ML-r²SCAN+rVV10 predicts that the BaZn2As2(001) surface (space group Pnma, no. 62) (from the bulk band edges) has a valence band maximum below the vacuum level of 3.68 eV. ML-r2SCAN predicts that CaLa3Cu2 (space group Pmc21, no. 26) has a formation energy of -0.07 eV atom⁻¹. ML-HSE06 predicts that a Pt substitutional on O (Pt_{O}) in CrW2TeO12 (space group P-1, no. 2) (remark: further charges may be stable) has an ε(0/−1) − E_v of 2.47 eV. ML-r2SCAN predicts that a largely disordered Tc3Pb gate electrode on Al2O3, interfacial oxygen 4.5 nm⁻² (remark: a learned potential made the glass; this method failed a lab check) has an effective metal work function of 5.05 eV. ML-r²SCAN with HSE06 band edges predicts that V3Sb on a GaN(000-1) substrate (remark: this method failed a lab check) has a Φ_Bn of 0.75 eV. ML-r²SCAN+U gives MgTa4Zn3Co4O18 (space group P2/c) (remark: without LO-TO splitting) a highest phonon wavenumber at q = 0 (without LO–TO splitting) of 823 cm-1. ML-r2SCAN predicts that the (100) surface of MgPt2Zr (space group I4/mmm) has a workfunction of 4.13 eV. ML-r²SCAN+rVV10 predicts that Ca2TeCl2 (space group P-3m1, no. 164) has a predicted band gap E_g of 3.02 eV.